At the ML-HSE06 level, LuOsO4 (space group #4) shows a magnetic energy difference ΔE = E_other − E_FM (lowest-energy other order) of -156 meV per magnetic atom.
At the ML-r2SCAN shifted to the HSE06 gap level, Ho2WO6 (space group #15) shows a theoretical maximum power conversion efficiency of a 0.5 μm thick solar cell from direct absorption of 0.0 %.